Neural-network predictions for real and hypothetical materials:

We ran ML-DFT-r2SCAN on V2C on CdS(0001) and found that its interfacial energy per unit area (γ_int) is 0.54 J m-2.
We ran ML-DFT-r2SCAN on YB2/InAs(001) and found that its interfacial energy per unit area (γ_int) is 0.22 J m-2.
When Hf5Si3/3C-SiC(110) is calculated with ML-DFT-r2SCAN, the interfacial energy per unit area (γ_int) is 2.05 J m-2.
When Co/AlN(000-1) is calculated with ML-DFT-r2SCAN, the interfacial energy per unit area (γ_int) is 3.29 J m-2.
We ran ML-DFT-r2SCAN on Ti2Pd/BeTe(110) and found that its interfacial energy per unit area (γ_int) is 0.56 J m-2.
When PdTe/O-terminated diamond(001) is calculated with ML-DFT-r2SCAN, the interfacial energy per unit area (γ_int) is -0.99 J m-2.
We ran ML-DFT-r2SCAN on Lu3Si5/GaAs(110) and found that its interfacial energy per unit area (γ_int) is 0.03 J m-2.
When Nb3Au/InGaP2(001) is calculated with ML-DFT-r2SCAN, the interfacial energy per unit area (γ_int) is -0.05 J m-2.
We ran ML-DFT-r2SCAN on TaPd2/InGaAs2(001) and found that its interfacial energy per unit area (γ_int) is 0.67 J m-2.
We ran ML-DFT-r2SCAN on ZrH on GaAs(110) and found that its interfacial energy per unit area (γ_int) is -0.38 J m-2.
When ScNiSi on InGaAs2(110) is calculated with ML-DFT-r2SCAN, the interfacial energy per unit area (γ_int) is 0.40 J m-2.
We ran ML-DFT-r2SCAN on RhSi/GaN(10-10) and found that its interfacial energy per unit area (γ_int) is 1.64 J m-2.